Wherever a method is named below, the value is a machine-learned estimate of what it would give, not a calculation or measurement. Some random noise has been added.

The pairing energy for neutral defects (positive = bound) for Ru on Ti's site next to Sb on O's site in anatase TiO2 (I41/amd), according to surrogate HSE06 hybrid DFT, is 2.3 eV.
Surrogate HSE06 hybrid DFT binding energy of the complex for neutral pair from neutral constituents (> 0 is attractive) for a Ti–Ni defect pair (Ti$_{Ge}$–Ni$_{i}$) in diamond-cubic germanium: about 1.62 eV.
The surrogate HSE06 hybrid DFT prediction for the binding energy of the complex (neutral pair from neutral constituents, positive if bound) of a vacancy of Zr next to Na on Zr's site in HfZrO4 (Pc, an ordered alloy) is about -0.1 eV.
For V_O-Pt_i in α-SnO (P4/nmm, #129), the binding energy (positive if they attract) (between neutral defects) expected from surrogate HSE06 hybrid DFT is 1.8 eV.
Within the surrogate HSE06 hybrid DFT approximation, the binding energy (positive if they attract) (between neutral defects) for the (Zn_i–Al_i) defect complex in zinc-blende SiGe (alloy with ordered site occupancy) takes the value 0.8 eV.
For a single Ag interstitial placed at the Cr3Si-on-Si(100) interface (remark: an idealized interface), we find the surrogate r2SCAN meta-GGA dopant segregation energy to be about -1.8 eV.
This section concerns a C_i-Cl_i pair in Si, whose binding energy (neutral defects, positive if bound) in surrogate HSE06 hybrid DFT is 0.71 eV.
The surrogate HSE06 hybrid DFT value of the pair binding energy (neutral defects, > 0 is attractive) for a defect pair of a Fe-for-Al substitution and a vacant Al site in alpha-alumina is 1.6 eV.
Note that the surrogate r²SCAN+rVV10 relaxed adhesion energy (work per area to split the interface, minimized over which surface keeps the impurity) for the Au(111)/Nb-terminated NbB2(0001) interface with Ti at a coverage of 0.62 ML (remark: this method has passed no lab check, and failed one on pairs that react) is about 4.36 J m-2.
Q: What is the surrogate r2SCAN meta-GGA best-site segregation energy (interface minus semiconductor interior) for the C49-TiSi2/SiGe(100) interface with Al substituting for Si (remark: an idealized interface)? A: about -0.6 eV.
